ML estimates (not calculations):

## CrCd₇As₁₆ (I222), (101) facet
ML-r2SCAN results
E_surf: 0.47 J/m2

## Sc₂Ni₅V₃ (Cmc2₁), (061) facet
ML-r2SCAN results
E_surf: 2.08 J/m2